Output of a DFT surrogate for real and hypothetical materials (not first-principles results):

Ca4GaO5 (space group I4/m); ML-DFT-r2SCAN; unscreened plasma frequency: 2.17 eV
Cu4SnGeO6 (space group P-4m2), at 300 K; ML-DFT-r2SCAN; monoisotopic lattice thermal conductivity: 5.4 W m-1 K-1
ZnInAsTe(110) surface (space group P222_1); ML-r²SCAN+rVV10; valence band maximum below the vacuum level: 5.27 eV
monolayer TiS3 on In(001); ML-r²SCAN+rVV10 with HSE06 band edges (remark: this method failed a lab check); E_c − E_F at the interface: 0.19 eV